TaSi2 on InAs(110) was studied in ML-DFT (r2SCAN), where its interface energy equals 1.60 J/m².
Cd₂SeTe (001) contacted by Zr₂Ni was studied in ML-DFT (r2SCAN), where its interface energy equals -0.37 J/m².
AlGaAs₂ (001) contacted by TaC was studied in ML-DFT (r2SCAN), where its interface energy equals 1.29 J/m².
Within ML-DFT (r2SCAN), O-terminated diamond (111) contacted by ZrB₂ is found to have an interface energy of -5.06 J/m².
AlSb (110) contacted by Ba was studied in ML-DFT (r2SCAN), where its interface energy equals -1.94 J/m².
Within ML-DFT (r2SCAN), CdTe (001) contacted by RuZn₃ is found to have an interface energy of 0.76 J/m².
Zr3Cu4Si2 on In2AsP(001) was studied in ML-DFT (r2SCAN), where its interface energy equals 0.03 J/m².
GaN (0001) contacted by LaPt₂ was studied in ML-DFT (r2SCAN), where its interface energy equals 1.20 J/m².
Within ML-DFT (r2SCAN), Si (100) contacted by Hf₅Si₃, with La segregated at the interface is found to have an interface energy of 0.69 J/m².
GaP (100) contacted by WC was studied in ML-DFT (r2SCAN), where its interface energy equals 2.39 J/m².
Within ML-DFT (r2SCAN), CdTe (001) contacted by Nb₃Pt is found to have an interface energy of 0.93 J/m².
Ni3Si on 4H-SiC(0001) was studied in ML-DFT (r2SCAN), where its interface energy equals 1.54 J/m².